Estimates, from a fitted model

# ML-estimated optical dielectric constant; ML-estimated Debye temperature θ_D [kelvin]; ML-estimated volume per atom [Å^3]; ML-estimated heat of formation [eV/atom]
Ba₄Mn₂CoO₉ is 4.63, 342, 14.72, -2.55
Bi2Te1.01S1.99 is 19.9, 183, 28.3, -0.27
Sr₃NiNb₂O₉ is 4.53, 471, 12.63, -2.98
BaGaSbO₅ is 3.41, 380, 14.32, -2.35
Bi4CO4 is 8.2, 181, 19.07, -0.91
Fe₀.₈₄Cu₀.₁₆Cr₂S₄ is 12.1, 380, 17.59, -0.75
Te₈O₂₃ is 4.56, 534, 11.43, -1.01
NaH₃Cl₄ is 2.41, 220, 20.2, -1.06